| formula | space group | case | method | remark | result |
|---|---|---|---|---|---|
| GaCu6MoO6F6 | R3 | - | ML-r2SCAN | - | shear modulus G 36 GPa |
| K2Ra3Zr2S8 | Pm | - | ML-r²SCAN+rVV10 | - | effective mass of a hole (m*h) 1.3 m_e |
| Cs2WO2F4 | C2/c | - | ML-r2SCAN | without LO-TO splitting | ω_max(Γ) 981 cm⁻¹ |
| delafossite AgYbO2 | - | Ag_i diffusion, ion charge: 1, path: the easiest | ML-HSE06 on a learned potential's paths | - | migration energy ΔEm 0.1 eV |
| In0.375Ga0.625As0.5Sb0.5–Hg0.4375Cd0.5625S0.625Se0.375 heterointerface (substrate: AlAs0.25Sb0.75(110)) | - | - | ML-HSE06+SOC | this method failed a lab check | valence-band offset (In0.375Ga0.625As0.5Sb0.5 minus Hg0.4375Cd0.5625S0.625Se0.375) 1.1 eV |
| bilayer MoISe | - | - | ML-r²SCAN+rVV10 | this method failed a lab check | energy per unit area required to separate the layers 0.29 J/m^2 |
| RhV3O8 | R3m | - | ML-HSE06 | - | estimated E_gap 1.5 eV |
| amorphous Hf79Al21 oxynitride with 19% N | - | - | ML-r²SCAN+rVV10 | a learned potential made the glass | dens. 8.7 g/cm³ |
| BaTiO3/K0.5Ag0.5Ta0.5Nb0.5O3 on PrScO3(001) | - | - | an ML model of a dielectric-dependent hybrid+SOC | this method failed a lab check | conduction-band offset (K0.5Ag0.5Ta0.5Nb0.5O3 minus BaTiO3) -0.1 eV |
| amorphous Hf74Ta14Si6Ge6 oxide | - | - | ML-r²SCAN+rVV10 | a learned potential made the glass | energy of formation ΔEf -3.5 eV atom⁻¹ |
| Al5As3Se3 | Cm | - | ML-r2SCAN | - | ε∞ (r2SCAN) 6.8 |
| Ra2Sc2O5 | Pbam | (010)-oriented surface | ML-r²SCAN+rVV10 | - | specific surface energy 1.0 J/m^2 |
| Ba2SmSbO6 | Fm-3m | - | ML-PBEsol | - | ΔHf -2.7 eV atom⁻¹ |
| TaN-terminated ε-Fe2N-structured Ta2N(−12−11) with a Ru(0001) overlayer | - | - | ML-r²SCAN+rVV10 | this method failed a lab check | reversible work per unit area to separate the interface into two free surfaces 5.0 J/m^2 |
| Zr4Nb11Al2Pd6 | P4/mbm | - | ML-r2SCAN | without LO-TO splitting | ω_max(Γ) 321 cm⁻¹ |
| β-Al0.75Ga1.25O3/β-Al1.5In0.5O3 on β-Ga2O3(−201) | - | - | an ML model of a dielectric-dependent hybrid+SOC | this method failed a lab check | valence-band offset (β-Al0.75Ga1.25O3 minus β-Al1.5In0.5O3) -0.1 eV |